Approximate values from a learned model for materials that may not exist (not calculations):

Calculations on Y5Sn3 on Cd2SeTe(001) with ML-r2SCAN with HSE06 band edges (remark: this method failed a lab check) yield a Φ$_{Bn}$ of -0.28 eV.
With ML-r2SCAN with HSE06 band edges, we obtain for BeTe(110) covered by V$_{2}$AlC (remark: this method failed a lab check) a Φ$_{Bn}$ of 1.58 eV.
With ML-r2SCAN with HSE06 band edges, we obtain for F-terminated diamond(110) covered by ZrRh$_{3}$ (remark: this method failed a lab check) a Φ$_{Bn}$ of 0.72 eV.
With ML-r2SCAN with HSE06 band edges, we obtain for Si(111) covered by Sc$_{5}$Si$_{3}$, with As segregation (remark: this method failed a lab check) a Φ$_{Bn}$ of 0.23 eV.
Calculations on AlGaN$_{2}$(0001) covered by Pd$_{3}$Sn with ML-r2SCAN with HSE06 band edges (remark: this method failed a lab check) yield a Φ$_{Bn}$ of 1.90 eV.
With ML-r2SCAN with HSE06 band edges, we obtain for Ga$_{2}$AsSb(001) covered by CrB (remark: this method failed a lab check) a Φ$_{Bn}$ of 0.12 eV.
With ML-r2SCAN with HSE06 band edges, we obtain for Er5Si3 on GaP(001) (remark: this method failed a lab check; 4f levels left out) a Φ$_{Bn}$ of 0.84 eV.
Calculations on GaN(0001) covered by Y$_{3}$Ge$_{5}$ with ML-r2SCAN with HSE06 band edges (remark: this method failed a lab check) yield a Φ$_{Bn}$ of 1.02 eV.
Calculations on H-terminated diamond(111) covered by V$_{3}$Pt with ML-r2SCAN with HSE06 band edges (remark: this method failed a lab check) yield a Φ$_{Bn}$ of 4.47 eV.
With ML-r2SCAN with HSE06 band edges, we obtain for GaN(10$\bar{1}$0) covered by ErAu$_{2}$ (remark: this method failed a lab check; 4f levels left out) a Φ$_{Bn}$ of 0.80 eV.
Calculations on AlGaN$_{2}$(000$\bar{1}$) covered by TiRe with ML-r2SCAN with HSE06 band edges (remark: this method failed a lab check) yield a Φ$_{Bn}$ of 1.66 eV.
With ML-r2SCAN with HSE06 band edges, we obtain for AlGaSb$_{2}$(110) covered by Ti$_{2}$N (remark: this method failed a lab check) a Φ$_{Bn}$ of 0.41 eV.